Output of a DFT surrogate for materials that may not exist (not calculations)

monoclinic FeBO5P in P21/c, monoclinic
functional: ML-r²SCAN+U
largest sphere-integrated spin magnetisation: 3.45 Bohr magnetons

tetragonal In4Co5Nb in P4/mmm, tetragonal
functional: ML-r2SCAN
largest sphere-integrated spin magnetisation: 1.54 Bohr magnetons

orthorhombic Cu2Cr4H2S6O23 in Pnma, orthorhombic
functional: ML-r²SCAN+U
largest sphere-integrated spin magnetisation: 2.62 Bohr magnetons

Co(SiO)2(PO4)2 in P21/c
functional: ML-r²SCAN+U
largest sphere-integrated spin magnetisation: 2.71 Bohr magnetons

monoclinic Au6Pd2V in C2/m, monoclinic
functional: ML-r2SCAN
largest sphere-integrated spin magnetisation: 2.29 Bohr magnetons

orthorhombic Ba2CoCu2As5Au in Pnma, orthorhombic
functional: ML-r2SCAN
largest sphere-integrated spin magnetisation: 1.47 Bohr magnetons

monoclinic CoSrTeO5 in C2/c, monoclinic
functional: ML-r²SCAN+U
largest sphere-integrated spin magnetisation: 2.48 Bohr magnetons

orthorhombic Zn2Re4Gd in Pnnm, orthorhombic
functional: ML-r2SCAN
largest sphere-integrated spin magnetisation: 7.00 Bohr magnetons

monoclinic CrRb2Br4 in C2/c, monoclinic
functional: ML-r²SCAN+U+rVV10
largest sphere-integrated spin magnetisation: 3.56 Bohr magnetons

orthorhombic Cr(C2O5)(HCO3) in Pnma, orthorhombic
functional: ML-r²SCAN+U
largest sphere-integrated spin magnetisation: 2.45 Bohr magnetons

monoclinic MnSr2AsF6 in P21/m, monoclinic
functional: ML-r²SCAN+U
largest sphere-integrated spin magnetisation: 4.10 Bohr magnetons

trigonal MoCr3Cs3FrCl12 in P-3, trigonal
functional: ML-r²SCAN+U+rVV10
largest sphere-integrated spin magnetisation: 3.38 Bohr magnetons